Estimated by a model fitted to DFT

Ti(10-10) on a ZrSiS(001) substrate; estimated r2SCAN+rVV10; work of interfacial separation 2.75 J/m^2
CaAg(111) on a TaN(10-10) (P-6m2) substrate; estimated r2SCAN+rVV10; work of interfacial separation 1.79 J/m^2
TaAs2(20-1) on a Ba3SnO(111) substrate; estimated r2SCAN+rVV10; work of interfacial separation 1.95 J/m^2
Cmcm Nb2B3(010) on Fm-3m ThN(111); estimated r2SCAN+rVV10; work of interfacial separation 3.41 J/m^2
Pm-3m ScPt3(111) on Fddd TiGe2(010); estimated r2SCAN+rVV10; work of interfacial separation 3.3 J/m^2
BaNbO3(100) on a KYS2(0001) substrate; estimated r2SCAN+rVV10 (remark: this method failed a lab check: work of separation); work of interfacial separation 0.49 J/m^2
Ni2Si(001) on a Pd4S(100) substrate; estimated r2SCAN+rVV10; work of interfacial separation 4.22 J/m^2
P63/mmc V2AlC(0001) on Pm-3n Mo3Ga(100); estimated r2SCAN+rVV10; work of interfacial separation 5.15 J/m^2
FeB(210) on a Sr2Si(001) substrate; estimated r2SCAN+rVV10 (remark: this method failed a lab check: work of separation); work of interfacial separation 1.71 J/m^2
LaRu2(100) on a NdPt2(110) substrate; estimated r2SCAN+rVV10; work of interfacial separation 3.53 J/m^2
Nb5Si3(101) on a Hf3Ge2(110) substrate; estimated r2SCAN+rVV10; work of interfacial separation 4.3 J/m^2
CaTi2O4(001) on a PtGe2(010) substrate; estimated r2SCAN+rVV10; work of interfacial separation 1.93 J/m^2